A fitted model's guesses for known or invented materials

crystal & space group & case & functional & result \\
\hline
film of TiGa$_{3}$ on CdTe(001) & - & - & ML-r²SCAN & interfacial energy γ 0.94 J/m2 \\
B6 Mo1 O12 & P2$_{1}$/c, monoclinic & B diffusion via vacancies, ion charge: 1, path: the easiest & ML-r2SCAN on a learned potential's paths & diffusion energy barrier 1.73 eV \\
Lu1 O6 Sc3 & Pca2$_{1}$, orthorhombic & - & ML-r²SCAN & hole effective mass m$_{p}$* 3.7 m₀ \\
B2 Nb1 Sc1(001) surface & Amm2, orthorhombic & - & ML-RPBE & O adsorption energy (RPBE) -2.48 eV \\